ML estimates (not first-principles results):

We ran ML-r²SCAN on Pd<sub>2</sub>BaO<sub>4</sub> (No. 141) (remark: without LO-TO splitting) and found that its highest-frequency Γ mode without LO–TO splitting is 628 cm⁻¹.
When the Ir (111)–In<sub>2</sub>O<sub>3</sub> (110) (bixbyite type) interface is calculated with ML-r2SCAN+rVV10 (remark: this method failed a lab check), the ideal work of separation (W<sub>sep</sub>) is 1.85 J/m².